Estimates, from a fitted model

For each compound: ML-estimated forbidden gap [eV]; ML-estimated low-frequency dielectric constant
Pr3WO6Cl2.9Br0.1 | 3.50 18
MgCd8Te7Se2 | 1.66 10
ZrNb2AgO10 | 2.59 25
Pb0.91SeSn0.09 | 0.12 290
Ba0.975La0.017Zr0.2Ti0.75Ge0.001Sn0.049O3 | 3.35 120
Y6Sc2MnNiS15 | 1.38 17
EuCr7B4O18 | 2.25 12
Sn2OCl1.4I0.6 | 2.45 19
As3Ge3Pt | 0.65 24
K0.8Rb0.2F | 10.18 5.7
Sb1.7Bi0.3O3 | 2.95 20
InSb0.05As0.95 | 0.36 15
Zn0.2Cd0.8SiAs2 | 1.61 13
K3CoO2 | 1.45 9
V2Bi1.5Sb1.5CuSe12 (P21/c) | 0.64 26
Sr7Cu3RuBr6O9 | 1.82 9
RbInSn2O6 | 3.35 12
Sr3Mo2N6 | 1.70 16
BiFe3(BO3)4 | 2.43 18
Nd3W(ClSe2)3 | 1.65 17
LaBeSbO | 1.01 23
Cu2ZnSn0.4Si0.6Se4 | 1.52 11
K2Zn3Sb0.1Sn0.9As4 | 0.72 16
N2Bi4O11 (P-1) | 2.89 27
ZnH2O0.4S1.6 | 4.08 6.4
LiAg3TiTe4 | 1.36 9
Ca3Zn3P4 | 1.70 16
Ga0.6Al1.4Se3 | 2.81 9
K4Mg(SiS3)2 | 3.71 7.8
In2FeO4 (Fd-3m) | 1.95 11
KHoZnTe3 (Cmcm) | 1.75 12
Ag3I0.76Br0.24O | 1.22 13